Approximate values: calculated results with some random noise added.

For the energy of segregation from the bulk for a substitutional antimony impurity at the amorphous-Co0.50Si0.50-on-Si contact (sample 1, atomic plane 1, Si site 2, first shell of 3 Co and 4 Si), the approximate HSE06+SOC value is -0.6 eV.
Our approximate r²SCAN (VASP, relaxed, force limit: 0.01) estimate of the energy of segregation from the bulk for a-Ti0.50(Si,Ge)0.50/Si0.5Ge0.5 interface model 9 with Al_Ge in plane 5 (site 3, first shell of 3 Ge and 1 Si) is -0.27 eV.
With the approximate HSE06 (VASP, unrelaxed) functional, the energy of segregation from the bulk for Ga_Si at the a-Ti0.50Si0.50/Si interface (wide sample 9, layer 1, site 5, nearest neighbors: 2 Ti, 3 Si) works out to -1.38 eV.
Approximate r²SCAN (VASP, relaxed, k points: 6) energy of segregation from the bulk for B substituting for Si in plane 5 (site 2, 4 Si neighbors) at the a-Ti0.50Si0.50/Si interface, sample 20: about -0.21 eV.
The table lists the approximate HSE06+SOC energy of segregation from the bulk for Sb for Si in plane 2 (site 2, with 1 Co and 4 Si as neighbours) at a contact of amorphous Co0.50Si0.50 on Si, sample 1 as about -0.48 eV.
In this work, the energy of segregation from the bulk for a substitutional antimony impurity at the amorphous-Ti0.50Si0.50-on-Si contact (sample 9, atomic plane 2, Si site 4, first shell of 2 Ti and 4 Si) at the approximate r²SCAN (VASP, relaxed, spin orbit: False) level is about -1.13 eV.
Property: energy of segregation from the bulk; system: the P-for-Ge substitution on the amorphous side of the Ti0.33(Si,Ge)0.67/Si0.5Ge0.5 junction (sample 4, site 4, local environment: 2 Ti, 3 Ge, 1 Si); approximate r²SCAN (VASP, relaxed, force limit: 0.01) value: -0.77 eV.
Approximate r²SCAN (VASP, relaxed) puts the energy of segregation from the bulk for Se for Ge in the film (site 10, with 6 Ti and 1 Ge as neighbours) at a contact of amorphous Ti0.50(Si,Ge)0.50 on Si0.5Ge0.5, wide sample 3 at -2.6 eV.
The approximate HSE06 (Ansatz, unrelaxed, k points: 2) prediction for the energy of segregation from the bulk of Ga for Si in the film (site 1, with 2 Ti and 4 Si as neighbours) at a contact of amorphous Ti0.50Si0.50 on Si, sample 6 is about -0.73 eV.
Approximate HSE06 (VASP, unrelaxed) energy of segregation from the bulk for Ga substituting for Ge in the amorphous Ti0.50(Si,Ge)0.50 contact film on Si0.5Ge0.5 (site 15 with 6 Ti, 1 Ge and 1 Si neighbors, wide sample 3): about -0.6 eV.
The table lists the approximate r²SCAN (VASP, relaxed) energy of segregation from the bulk for the Sb-for-Si substitution at plane 4, site 6 (4-fold coordinated by Si) in wide sample 6 of the a-Ti0.50Si0.50-on-Si contact as about -0.7 eV.
